Estimates, from a fitted model

For each compound: ML-estimated band gap E_g [eV]; ML-estimated rigidity modulus [gigapascals]; ML-estimated θ_D [K]; ML-estimated ΔH_f [eV/atom]
Si8Fe4ZnPt is 0.38, 94, 540, -0.37
Pb0.63Sn0.37Se is 0.08, 26.6, 180, -0.47
SnHfSe3 is 1.0, 18.2, 180, -1.05
Sm2Te1.5S1.5 is 1.3, 29.7, 230, -2.00
Cs2TeCl4F2 is 3.2, 6.0, 130, -1.81
IAl9O14 is 6.4, 91, 710, -3.29
V2Yb2B2S11 is 1.3, 20.7, 270, -1.13
BiV2O5 is 0.8, 54, 380, -2.17
FeTa2K3S11 is 1.7, 10.8, 200, -1.01
EuNa2CS3F3 is 2.2, 15.7, 260, -2.10
MnEu2Ge2Se6O is 2.0, 18.7, 200, -1.30
As1.95Ag0.02S2.98 is 2.4, 11.3, 200, -0.17
LiNb0.03Ta0.97O3 is 4.4, 85, 500, -2.94
Ga0.75Al0.25P is 2.3, 53, 450, -0.59
TlNiO2 is 1.2, 32.3, 250, -0.99
LaCsGeSe4 is 2.5, 11.1, 160, -1.38
Al0.26In0.74CuSe2 is 1.3, 23.5, 230, -0.59
Cu0.92Zn0.08SiO3 is 3.3, 37.2, 460, -2.22
Li0.4K0.6ZnP3O9 is 6.9, 27.4, 420, -2.42
HgSb2O4I [C2/m, #12] is 2.6, 17.4, 180, -1.11
NiSc2Se4 [Fd-3m, #227] is 0.77, 29.3, 270, -1.43
Er0.85Tb0.15VO4 is 3.6, 53, 420, -3.19
Cs3Sb1.2Bi0.8Cl9 [P321, #150] is 2.8, 7.4, 150, -1.59
Mn2BaN2 is 1.0, 50, 370, -0.67